Formula, Space group, Method, Result
LiSmZr₄AgSn, "P3̄m1, no. 164", ML-r2SCAN, 450 nm reflectance 52.5 %
Ba2Ag2Ga, Immm, ML-r2SCAN, volume 30.2 Å3/atom
barium gold silicide Ba₃Au₂Si₄, "C2/m, no. 12", ML-r2SCAN, stiffness coefficient c11 102 GPa
MgV₂O₂F₈, "C2/m, no. 12", ML-r2SCAN+rVV10 and r2SCAN, total intensity of the IR-active modes 4696 km/mol